{"compound": "SrMn(SO4)2", "space_group": "R-3", "system": "at 300 kelvin", "method": "ML-r2SCAN+U", "isotopically pure lattice thermal conductivity [W/(m K)]": 1.6}